Surrogate-model predictions

ML-r²SCAN+rVV10 predicts that the ZrGe(001)/Tm(10-11) interface has an ideal work of separation (W_sep) of 2.67 J/m2.

ML-r²SCAN+rVV10 gives the NiAl(111)/RuGe(100) interface (remark: this method failed a lab check: work of separation) an ideal work of separation (W_sep) of 3.65 J/m2.

ML-r²SCAN+rVV10 predicts that the Mo3Al2C(100)/Ca4Sb2O(001) interface (remark: this method failed a lab check: work of separation) has an ideal work of separation (W_sep) of 1.78 J/m2.

ML-r²SCAN+rVV10 gives the ZrRh3(110)/PtSi(100) interface an ideal work of separation (W_sep) of 4.55 J/m2.

ML-r²SCAN+rVV10 predicts that the MgAu(110)/MoP(10-10) interface has an ideal work of separation (W_sep) of 2.08 J/m2.

ML-r²SCAN+rVV10 predicts that the CoGe2(110)/IrGe(001) interface has an ideal work of separation (W_sep) of 2.71 J/m2.

ML-r²SCAN+rVV10 predicts that the AlTi4N3(0001)/zinc-blende BN(111)A interface (remark: this method failed a lab check: work of separation) has an ideal work of separation (W_sep) of 4.71 J/m2.

ML-r²SCAN+rVV10 predicts that the ScNi2(111)/YP(100) interface has an ideal work of separation (W_sep) of 2.44 J/m2.